The following values are all machine-learning estimates of the named functional's results, rather than calculations or measurements. Some random noise has been added.

In estimated r2SCAN+rVV10, the relaxed separation work associated with the Ni(001)/rock salt-type TiN(001) stack with 0.46 ML of O between the layers (remark: this method has passed no lab check, and failed one on pairs that react) is 2.3 J/m².
Entry for Cr on the Zn sublattice with substitutional Br on the S site as its nearest neighbour in ZnS (remark: all defects neutral): estimated HSE06 pair binding energy = about 0.48 eV.
For the defect-pair binding energy (all species neutral, positive for attraction) for Se substituting for Mo with the Mg_Te substitutional defect as its nearest neighbour in monolayer MoTe2, the estimated HSE06 value is about 1.7 eV.
In estimated HSE06, the binding energy (drop in energy from two distant neutral defects to one neutral pair) associated with the first-neighbour pair formed by an extra N atom between lattice sites and Sn occupying one Si site in SiGe (F-43m) is 0.6 eV.
In estimated HSE06, the pair binding energy (neutral charge states, negative if unbound) associated with the nearest-neighbour configuration of substitutional Mg on the Si site and Ca on the Si sublattice in SiGe, ordered as zinc blende (the real alloy is random) is about 1.0 eV.
